Estimated by a model fitted to DFT

We ran ML-estimated r2SCAN+rVV10 on Fm-3m TiN(100) on R-3m Ca2PI(10-14) (remark: this method failed a lab check: work of separation) and found that its work of separation per unit area is 0.58 J/m^2.

We ran ML-estimated r2SCAN+rVV10 on the CrSb (10-10)/α-W (110) interface and found that its work of separation per unit area is 3.41 J/m^2.

We ran ML-estimated r2SCAN+rVV10 on the NaMgF3 (001)/Cu3VSe4 (110) interface and found that its work of separation per unit area is 0.64 J/m^2.

When the Mg (0001)/CoAl (110) interface is calculated with ML-estimated r2SCAN+rVV10, the work of separation per unit area is 2.33 J/m^2.

We ran ML-estimated r2SCAN+rVV10 on Cd (0001) bonded to ruthenium diboride-type RuB2 (210) (remark: this method has passed no lab check, and failed one on pairs that react) and found that its interface separation energy is 1.92 J/m^2.

When the Li3Sb (100)/Ag2SiO3 (001) interface is calculated with ML-estimated r2SCAN+rVV10, the work of separation per unit area is 2.42 J/m^2.

We ran ML-estimated r2SCAN+rVV10 on the Ag (100)/Rh (110) interface and found that its work of separation per unit area is 2.97 J/m^2.

When Fm-3m Co(110) on Pm-3m Ba3SnO(110) is calculated with ML-estimated r2SCAN+rVV10, the work of separation per unit area is 1.37 J/m^2.

We ran ML-estimated r2SCAN+rVV10 on Ba(110) on YF3(001) (β-YF3 structure) (remark: this method failed a lab check: a work of adhesion's change between two substrates) and found that its interface separation energy is 0.84 J/m^2.

When the GaAs (110)/NaLuS2 (10-14) interface is calculated with ML-estimated r2SCAN+rVV10, the work of separation per unit area is 0.53 J/m^2.

We ran ML-estimated r2SCAN+rVV10 on Fm-3m CoSi2(110) on Pm-3m YMg(100) and found that its work of separation per unit area is 3.3 J/m^2.

When the Zr (10-11)/KLaTe2 (01-12) interface is calculated with ML-estimated r2SCAN+rVV10 (remark: this method failed a lab check: work of separation), the work of separation per unit area is 1.32 J/m^2.